compound; theory; remark; result
InAs/Al0.375Ga0.625As on GaAs(001); ML-HSE06+SOC; this method failed a lab check; conduction band offset ΔEc (positive if lower in InAs) 0.9 eV
AlAs0.1875Sb0.8125/In0.875Al0.125As on GaSb(001); ML-HSE06+SOC; this method failed a lab check; conduction band offset ΔEc (positive if lower in AlAs0.1875Sb0.8125) -1.1 eV
In0.625Al0.1875Ga0.1875P/Ga0.75In0.25As, (001) orientation, at the in-plane lattice constant of InP; ML-HSE06+SOC; this method failed a lab check; conduction band offset ΔEc (positive if lower in In0.625Al0.1875Ga0.1875P) -0.5 eV
AlSb/Al0.75In0.25Sb, (110) orientation, at the in-plane lattice constant of InAs; ML-HSE06+SOC; this method failed a lab check; conduction band offset ΔEc (positive if lower in AlSb) -0.1 eV
AlN/In0.0625Al0.375Ga0.5625N, (10−10) orientation, at the in-plane lattice constant of GaN; ML-HSE06+SOC; this method failed a lab check; conduction band offset ΔEc (positive if lower in AlN) -1.0 eV
In0.3125Ga0.6875As/AlAs0.1875P0.8125 on InP(001); ML-HSE06+SOC; this method failed a lab check; conduction band offset ΔEc (positive if lower in In0.3125Ga0.6875As) 0.3 eV
Ge0.3125Si0.6875/In0.0625Al0.1875Ga0.75As0.75P0.25, (110) orientation, at the in-plane lattice constant of Ge; ML-HSE06+SOC; this method failed a lab check; conduction band offset ΔEc (positive if lower in Si0.6875Ge0.3125) 0.4 eV
AlSb/Ga0.5625In0.4375Sb, (001) orientation, at the in-plane lattice constant of InAs; ML-HSE06+SOC; this method failed a lab check; conduction band offset ΔEc (positive if lower in AlSb) -0.5 eV